Surrogate-model predictions

When the 1NN complex of Ta occupying one Hf site with a single Be interstitial in monoclinic HfO2 (space group P21/c) is calculated with surrogate HSE06, the energy gain upon Ta_Hf(-1) + Be_i(0) → Ta_Hf–Be_i(-1) is 0.44 eV. We ran estimated HSE06 on Lu substituting for Ge next to a Sn_Ge substitution in rutile GeO2 (space group P42/mnm) and found that its binding energy for all-neutral constituents is 0.03 eV. We ran ML-HSE06 on the Ni interstitial in the first coordination shell of the K_i defect in β-Ga2O3 (remark: shallow levels aren't counted) and found that its ε(+2/+1) above the valence band maximum is 2.9 eV. We ran estimated HSE06 on N on O's site next to Si on Zr's site in HfZrO4 (space group Pc) (an ordered alloy) (remark: shallow levels aren't counted) and found that its +3/+2 level relative to the VBM is 2.14 eV.